* ZrTi6In3Co4 in Amm2: ML-r²SCAN single-crystal elastic constant C44 56 GPa
* FeSi4P4 in P-6m2, no. 187: ML-r²SCAN+rVV10 shifted to the HSE06 gap coefficient of direct absorption for 589 nm light 0 per μm